Surrogate-model predictions for possibly hypothetical materials

When a (0 0 1)-oriented Cu3TeSe2 surface (Imm2) is calculated with ML-r2SCAN+D4, the E_vac − EF is 5.46 eV.
When a (10-11)-oriented Mo2Ir3Si surface (P63/mmc) is calculated with ML-r2SCAN, the E_vac − EF is 4.66 eV.
We ran ML-r2SCAN+rVV10 on a (1 0 3)-oriented ZnP2 surface (I41/amd) and found that its E_vac − EF is 5.07 eV.
We ran ML-r2SCAN on the (010) surface of Nb6AgAu2 (Fmmm) and found that its E_vac − EF is 4.37 eV.